Neural-network predictions for materials that may not exist

ML-r2SCAN with HSE06 band edges predicts that O vacancy in Sr4P2O9 [P63/m] (remark: further charges may be stable) has a transition level above valence band (+1/0) of 2.82 eV.
ML-HSE predicts that F on Se's site in WMoSe2S2 [P-6m2] (remark: further charges may be stable) has a transition level above valence band (+1/0) of 0.82 eV.
ML-DD-RSH-CAM gives a vacancy on the P sublattice (V_P) in triclinic SnMg2GeP4 [P1, No. 1] (remark: further charges may be stable) a transition level above valence band (+1/0) of 1.01 eV.
ML-DD-RSH-CAM gives an interstitial H atom (H_i) in monoclinic strontium thiocyanate (Sr(SCN)2) [C2/c, No. 15] (remark: further charges may be stable) a transition level above valence band (+1/0) of 3.22 eV.